Machine-learning estimates, not calculations

MgAl2O4(110) on RbH(110) by ML-predicted r²SCAN+rVV10 → work of separation W_sep 1.03 J/m²
Ta2C(0001) on Ta2Si(101) by ML-predicted r²SCAN+rVV10 → work of separation W_sep 4.82 J/m²
Ta(110) on RbBr(100) by ML-predicted r²SCAN+rVV10 (remark: this method failed a lab check: work of separation) → work of separation W_sep 0.41 J/m²
Fd-3m Ca2Ta2O7(110) on Pnma YAlO3(100) by ML-predicted r²SCAN+rVV10 → work of separation W_sep 1.3 J/m²
FeCo(110) on Ti3AlC(110) by ML-predicted r²SCAN+rVV10 → work of separation W_sep 4.54 J/m²
YbSi2(11-21) on AlF3(01-12) by ML-predicted r²SCAN+rVV10 (remark: this method failed a lab check: work of separation) → work of separation W_sep 0.79 J/m²
Sc(0001) bonded to HfSi2(101) by ML-predicted r²SCAN+rVV10 (remark: this method has passed no lab check, and failed one on pairs that react) → work of separation W_sep 3.18 J/m²
P42/mnm MgH2(110) on R3m GeTe(11-20) by ML-predicted r²SCAN+rVV10 → work of separation W_sep 0.39 J/m²
P63/mmc Ti(0001) on P63/mmc TiSe(10-10) by ML-predicted r²SCAN+rVV10 → work of separation W_sep 2.74 J/m²
IrGe4(0001) on Cu(110) by ML-predicted r²SCAN+rVV10 → work of separation W_sep 2.61 J/m²
NdZn(110) on V2AlC(10-10) by ML-predicted r²SCAN+rVV10 → work of separation W_sep 2.21 J/m²
Os(0001) bonded to HfSi2(101) by ML-predicted r²SCAN+rVV10 (remark: this method has passed no lab check, and failed one on pairs that react) → work of separation W_sep 3.97 J/m²
Ti3SiC2(0001) on ZnSiN2(010) by ML-predicted r²SCAN+rVV10 (remark: this method failed a lab check: work of separation) → work of separation W_sep 3.81 J/m²
YB12(100) on Pd7Se2(10-1) by ML-predicted r²SCAN+rVV10 → work of separation W_sep 2.85 J/m²
P-31c Ti6O(0001) on Pm-3m TbZn(100) by ML-predicted r²SCAN+rVV10 → work of separation W_sep 3.41 J/m²
hexagonal C(0001) on HoTe(100) by ML-predicted r²SCAN+rVV10 → work of separation W_sep 0.33 J/m²
V3Sb(100) on TaAs2(20-1) by ML-predicted r²SCAN+rVV10 → work of separation W_sep 3.05 J/m²
R3m Sb2TeSe2(0001) on R-3 SbI3(0001) by ML-predicted r²SCAN+rVV10 → work of separation W_sep 0.27 J/m²
TiSb2(112) on Na3Sb(0001) by ML-predicted r²SCAN+rVV10 (remark: this method failed a lab check: work of separation) → work of separation W_sep 0.91 J/m²
NdCd(110) on ScPt3(100) by ML-predicted r²SCAN+rVV10 → work of separation W_sep 3.69 J/m²
Y3Ge5(001) on LaLuO3(001) by ML-predicted r²SCAN+rVV10 (remark: this method failed a lab check: work of separation) → work of separation W_sep 1.2 J/m²
Fd-3m TiW(100) [bcc (100)] on Pa-3 MgTe2(100) by ML-predicted r²SCAN+rVV10 (remark: this method failed a lab check: work of separation) → work of separation W_sep 2.52 J/m²
YF3(101) on CaMg2As2(10-11) by ML-predicted r²SCAN+rVV10 → work of separation W_sep 0.65 J/m²
CrB4(101) on Ho(10-10) by ML-predicted r²SCAN+rVV10 → work of separation W_sep 3.83 J/m²